Estimated by a model fitted to DFT

Crystal, Method, Remark, Ideal work of separation [J/m2]
P42/mnm MoO2(101) on P6222 NbSi2(0001), estimated r2SCAN+rVV10, -, 2.5
B20 PdGa (100)/β-Lu2Si2O7 (010) stack, estimated r2SCAN+rVV10, this method failed a lab check: work of separation, 1
bcc Mo (111)/fluorite ThO2 (111) stack, estimated r2SCAN+rVV10, this method failed a lab check: work of separation, 1.5
RuAl (110)–scheelite-type BaWO4 (101) interface, estimated r2SCAN+rVV10, this method failed a lab check: a work of adhesion's change between two substrates, 0.5
L12 HfIr3 (110)/hexagonal FeSn (20-21) stack, estimated r2SCAN+rVV10, -, 3.5
Cmcm Pd3Te2(110) on Fm-3m Ir2P(100), estimated r2SCAN+rVV10, -, 2.8
TiSi2-type RuAl2 (111)/orthorhombic Li2PdO2 (001) stack, estimated r2SCAN+rVV10, -, 2
cubic DyH2 (110)/monoclinic Pt5Se4 (001) stack, estimated r2SCAN+rVV10, -, 2